Machine-learning estimates, not calculations

AlN, As$_{Al}$–Fe$_{i}$ center
functional: surrogate HSE
binding energy E$_b$ for As$_{Al}$ (q = 0) + Fe$_{i}$ (q = 0) -> (As$_{Al}$–Fe$_{i}$) (q = 0) (> 0 is attractive): 0.97 eV

Si, As$_{Si}$–Li$_{i}$ center
functional: surrogate HSE
binding energy E$_b$ for As$_{Si}$ (q = +1) + Li$_{i}$ (q = +1) -> (As$_{Si}$–Li$_{i}$) (q = +2) (> 0 is attractive): -0.47 eV

HfO2 (Pca21), interstitial Cr next to interstitial Ni
functional: estimated HSE
remark: shallow levels aren't counted
trap level E$_t$ − E$_v$ (−1/−2): 5.25 eV

hexagonal BN, K$_{B}$–Mo$_{B}$ center
functional: ML-estimated HSE
remark: shallow levels aren't counted
trap depth E$_c$ − E$_t$ (0/−1): 2.71 eV

α-quartz O$_2$Si (P3$_2$21), Re$_{Si}$–V$_{Si}$ center
functional: ML-HSE
remark: shallow levels aren't counted
trap level E$_t$ − E$_v$ (−3/−4): 7.25 eV

ordered Hf$_{0.5}$Zr$_{0.5}$O$_2$ (Pc), Sr$_{Hf}$–Mn$_{i}$ center, an ordered alloy
functional: ML-estimated HSE
binding energy E$_b$ for Sr$_{Hf}$ (q = -2) + Mn$_{i}$ (q = +3) -> (Sr$_{Hf}$–Mn$_{i}$) (q = +1) (> 0 is attractive): 1.54 eV

SnO2 (P42/mnm), K migration by the interstitial mechanism, rutile, charge +1
functional: ML-predicted r²SCAN
migration barrier: 0.37 eV

rhombohedral AlLaO$_3$, I$_{O}$–N$_{O}$ center
functional: ML-predicted HSE
binding energy E$_b$ for I$_{O}$ (q = +2) + N$_{O}$ (q = +3) -> (I$_{O}$–N$_{O}$) (q = +5) (> 0 is attractive): 0.22 eV

TeZn, Au hopping between interstitial positions, +1 charge state
functional: surrogate r²SCAN
migration barrier: 0.37 eV

tetragonal O$_3$SrTi (I4/mcm), Mg$_{Sr}$–Zn$_{Ti}$ center
functional: surrogate HSE
binding energy E$_b$ for Fermi level in the middle of the gap (> 0 is attractive): 0.03 eV

La$_2$O$_3$ (P-3m1), Nb hopping between interstitial positions, hexagonal, +5 charge state
functional: ML-r²SCAN
migration barrier: 1.66 eV

rutile GeO$_2$ (P4$_2$/mnm), Sr$_{Ge}$–Y$_{Ge}$ center
functional: ML-estimated HSE
binding energy E$_b$ for Sr$_{Ge}$ (q = 0) + Y$_{Ge}$ (q = -1) -> (Sr$_{Ge}$–Y$_{Ge}$) (q = -1) (> 0 is attractive): 0.74 eV

CaF$_2$ (Fm-3m), Pd hopping between interstitial positions, fluorite-type, +2 charge state
functional: estimated r²SCAN
migration barrier: 2.1 eV

OZn, As$_{Zn}$–Ga$_{Zn}$ center
functional: ML-HSE
binding energy E$_b$ for Fermi level in the middle of the gap (> 0 is attractive): -0.6 eV

c-In$_2$O$_3$, W$_{In}$–Be$_{i}$ center
functional: ML-estimated HSE
binding energy E$_b$ for neutral pair from neutral constituents (> 0 is attractive): -0.53 eV

SeZn, diffusion of Zn-site Ti via Zn vacancies, neutral
functional: ML-estimated r²SCAN
migration barrier: 1.56 eV

zinc-blende CSi, O$_{C}$–Sb$_{C}$ center
functional: ML-estimated HSE
binding energy E$_b$ for O$_{C}$ (q = 0) + Sb$_{C}$ (q = +1) -> (O$_{C}$–Sb$_{C}$) (q = +1) (> 0 is attractive): 1.25 eV

α-Al$_2$O$_3$ (R-3c), Se$_{O}$–Mn$_{i}$ center
functional: ML-predicted HSE
binding energy E$_b$ for Se$_{O}$ (q = 0) + Mn$_{i}$ (q = +1) -> (Se$_{O}$–Mn$_{i}$) (q = +1) (> 0 is attractive): 0.4 eV

tungstenite (S$_2$W) (P6$_3$/mmc), Re$_{W}$–Si$_{W}$ center
functional: ML-HSE
remark: shallow levels aren't counted
trap depth E$_c$ − E$_t$ (0/−1): 1.28 eV

C (Fd-3m), diffusion of C-site F via C vacancies, diamond-cubic, +1 charge state
functional: surrogate r²SCAN
migration barrier: 5.93 eV

zinc-blende GaAs (F-43m), As on Ga's site next to In on Ga's site
functional: surrogate HSE
remark: shallow levels aren't counted
trap depth E$_c$ − E$_t$ (+2/+1): 0.89 eV

wurtzite GaN (P63mc), Mn on Ga's site next to interstitial Cu
functional: ML-estimated HSE
binding energy E$_b$ for Mn$_{Ga}$ (q = +1) + Cu$_{i}$ (q = +1) -> (Mn$_{Ga}$–Cu$_{i}$) (q = +2) (> 0 is attractive): 0.38 eV

AlAs, Nb hopping between interstitial positions, +4 charge state
functional: surrogate r²SCAN
migration barrier: 2.19 eV

MoS$_2$ (P6$_3$/mmc), F hopping between interstitial positions, bulk 2H, +1 charge state
functional: ML-estimated r²SCAN
migration barrier: 1.14 eV